Estimates, from a fitted model

Columns: ML-estimated Debye temperature Θ_D [K]; ML-estimated volume per atom [Å³]; ML-estimated coefficient of thermal conductivity [W/(m K)]; ML-estimated melting point [kelvins]; ML-estimated formation energy [eV/atom]
GeEu$_{3}$YTe$_{7}$ (P$\bar{3}$m1, no. 164), 169, 32.6, 0.70, 1328, -1.36
Zr$_{2}$As$_{7}$, 350, 19.52, 5.3, 1362, -0.63
KAl, 224, 36.6, 6.9, 740, -0.01
Ni$_{2}$ScAs$_{2}$Se, 310, 16.02, 12, 1395, -0.77
CaPSn, 276, 25.6, 18, 1346, -0.85
Ta$_{0.86}$Zr$_{0.14}$, 243, 18.82, 26, 2749, -0.02
SNi$_{2}$ (Fd$\bar{3}$m, no. 227), 369, 12.62, 12, 1212, -0.37
ZnHf$_{2}$, 274, 19.73, 21, 1745, -0.21